Estimated by a model fitted to DFT

AlB2-type YSi₂(11-20)/Mg(0001) | estimated r²SCAN+rVV10 | work of interfacial separation 1.26 J m-2
Pm-3n Mo3Si(111) on Fm-3m Pb(111) | estimated r²SCAN+rVV10 | work of interfacial separation 2.56 J m-2
RuAl(111)/Ni(111) | estimated r²SCAN+rVV10 | work of interfacial separation 4.28 J m-2
CoGe(001)/SrS(100) | estimated r²SCAN+rVV10 (remark: this method failed a lab check: work of separation) | work of interfacial separation 1.34 J m-2
Pm-3m CuAu3(111) on Fm-3m Ir(110) | estimated r²SCAN+rVV10 | work of interfacial separation 3.5 J m-2
Pt(001) on MoB2(10−14) (rhombohedral MoB2 structure) | estimated r²SCAN+rVV10 (remark: this method has passed no lab check, and failed one on pairs that react) | work of separation (WoS) 4.39 J m-2
Pm-3m ScAl3(100) on Pm-3m ThRh3(100) | estimated r²SCAN+rVV10 | work of interfacial separation 6.61 J m-2
C2/m Ga4GeO8(20-1) on F-43m AlSb(111)A | estimated r²SCAN+rVV10 | work of interfacial separation 1.29 J m-2
Fm-3m Al(100) on Cmcm KCuO2(010) | estimated r²SCAN+rVV10 (remark: this method failed a lab check: work of separation) | work of interfacial separation 0.27 J m-2
Pb(111) on a Ti-ended PbTiO₃(100) substrate | estimated r²SCAN+rVV10 (remark: this method failed a lab check: a work of adhesion's change between two substrates) | work of separation (WoS) 0.5 J m-2
K(110) on BeO(10−10) (wurtzite structure) | estimated r²SCAN+rVV10 (remark: this method failed a lab check: a work of adhesion's change between two substrates) | work of separation (WoS) 0.41 J m-2
MgPd(111)/Pt(100) | estimated r²SCAN+rVV10 | work of interfacial separation 3.75 J m-2